Calculated results with some random noise added

Compound	Space group	System	Functional	Remark	Result
alpha-aluminum(III) oxide	No. 167	(Zr_Al–C_O) defect complex	approximate HSE06 hybrid DFT	-	transition level above valence band (+2/+1) 2.66 eV
monoclinic HfO2	P21/c	Ca on Hf's site next to Ca on Hf's site	approximate HSE06 hybrid DFT	-	binding energy (positive if they attract) (Ca_Hf(-2) + Ca_Hf(-2) → Ca_Hf–Ca_Hf(-4)) -0.67 eV
α-quartz SiO2	P3221	F on O's site next to F on O's site	approximate HSE06 hybrid DFT	-	binding energy (positive if they attract) (F_O(-1) + F_O(-1) → F_O–F_O(-2)) -1.13 eV
ZrO2	P21/c	Pd migration by the interstitial mechanism, monoclinic, charge +2	approximate r2SCAN meta-GGA	-	migration barrier (within the (1 0 0) plane) 3.27 eV
hexagonal boron nitride	-	interstitial Ag diffusion, charge state +1	approximate r2SCAN meta-GGA	-	migration barrier (within the (0 0 1) plane) 0.17 eV
w-aluminium nitride	-	(S_N–Hf_Al) defect complex	approximate HSE06 hybrid DFT	-	binding energy (positive if they attract) (Hf_Al(0) + S_N(0) → Hf_Al–S_N(0)) 1.29 eV
bixbyite diindium trioxide	-	migration of the Fe_In–V_In pair, charge state -3, unpaired electrons: 5	approximate r2SCAN meta-GGA	-	migration barrier (in all three dimensions) 1.96 eV
wurtzite gallium mononitride	-	(Si_Ga–O_N) defect complex	approximate HSE06 hybrid DFT	-	binding energy (positive if they attract) (O_N(+1) + Si_Ga(+1) + 2 e⁻ → O_N–Si_Ga(0)) -0.72 eV
hafnium zirconate (HfZrO₄)	No. 7	(Y_Zr–Al_Zr) defect complex, compositionally ordered alloy	approximate HSE06 hybrid DFT	-	transition level above valence band (0/-2) 1.63 eV
β-gallium sesquioxide	-	(Si_Ga–In_Ga) defect complex	approximate HSE06 hybrid DFT	-	binding energy (positive if they attract) (Fermi level at mid-gap) 0.2 eV
diamond-cubic germanium	-	(S_Ge–S_Ge) defect complex	approximate HSE06 hybrid DFT	-	binding energy (positive if they attract) (S_Ge(+1) + S_Ge(+1) → S_Ge–S_Ge(+2)) 2.32 eV
TiO2	P42/mnm	Ar migration by the interstitial mechanism, rutile, charge 0	approximate r2SCAN meta-GGA	In r2SCAN a form with the displaced host atom further from the guest, or the host further rearranged, lies up to 0.3 eV below the lowest compact form	migration barrier (along [0 0 1]) 1.16 eV
3C-carborundum	-	(V_Si–O_C) defect complex	approximate HSE06 hybrid DFT	-	transition level above valence band (+1/0) 0.49 eV
elemental silicon-I	-	(S_Si–Ge_Si) defect complex	approximate HSE06 hybrid DFT	-	binding energy (positive if they attract) (Ge_Si(0) + S_Si(+2) → Ge_Si–S_Si(+2)) -0.14 eV
rutile germanium(IV) oxide	-	interstitial Zr diffusion, charge state +4	approximate HSE06 hybrid DFT	In r2SCAN a form with the displaced host atom further from the guest, or the host further rearranged, lies up to 0.6 eV below the lowest compact form	migration barrier (in all three dimensions) 2.05 eV
magnesium monoxide (MgO)	No. 225	(Na_Mg–Na_Mg) defect complex	approximate HSE06 hybrid DFT	-	transition level above valence band (0/-1) 0.48 eV
2H-WS2	P63/mmc	Mo on W's site next to a vacancy of W	approximate HSE06 hybrid DFT	-	transition level above valence band (0/-1) 0.18 eV